Neural-network predictions for known or invented materials (not first-principles results)

Ba7SrMn3Si3Au19 (R-3m) by ML-DFT (r2SCAN) → smallest principal Drude plasma energy ħω_p 2.15 eV
HoReB4 (Pbam) by ML-DFT (r2SCAN) → smallest principal Drude plasma energy ħω_p 2.10 eV